# Approximate values from a learned model for real and hypothetical materials

Q: What does ML-r2SCAN meta-GGA give for KSr2SbO5 (Immm)?
A: The hole mass is 3.2 m_e.

Task: estimate the ML-r2SCAN+rVV10 result for Rb2GeI2Cl2 (#139).
Answer: hole mass 0.255 m_e

Q: What does ML-r2SCAN meta-GGA give for Ba7NiGe8O24 (#107)?
A: The hole mass is 4.4 m_e.

Q: What does ML-r2SCAN+rVV10 give for C7H10O5 (#1)?
A: The hole mass is 7.6 m_e.

Task: estimate the ML-HSE06 with spin-orbit coupling where it matters, averaged at 300 K, over all directions result for Tl2HgSiTe4 (#121).
Answer: mean hole mass in HSE06 0.47 mₑ

Task: estimate the ML-r2SCAN+rVV10 result for Cs3I2Br (Immm).
Answer: hole mass 2.76 m_e

Task: estimate the ML-r2SCAN meta-GGA result for Be2(AsO4)F (#15).
Answer: hole mass 5.2 m_e

Task: estimate the ML-r2SCAN+U result for AcUMn5Cr5O18 (#146).
Answer: hole mass 8.1 m_e

Q: What does ML-r2SCAN+rVV10 give for LiScAg5I6Br3 (#4)?
A: The hole mass is 1.49 m_e.

Task: estimate the ML-r2SCAN meta-GGA result for KHfON (P4/mmm).
Answer: hole mass 0.54 m_e

Q: What does ML-HSE06 hybrid DFT give for Fe5Pd6S14 (P4)?
A: The hole mass is 2.23 m_e.

Q: What does ML-r2SCAN+U give for Ac3FeAl2O9 (#12)?
A: The hole mass is 2.46 m_e.